Values estimated by a neural network

hexagonal ZrCoLa [P-62m, no. 189] by ML-r2SCAN meta-GGA → size of the spin polarisation at Fermi level 0.5 %
triclinic Co2Ni2BO [P1, no. 1] by ML-r2SCAN meta-GGA → resistivity times mean free path along best axis 19.3 ×10⁻¹⁶ Ω m²
K3TaTeO3 [R3m] by ML-r2SCAN+rVV10 → hole mass (in the ab plane) 4.9 m_e
BaTi3Ga5 [Pmm2] by ML-r2SCAN meta-GGA → reflectance (450 nm) 48.0 %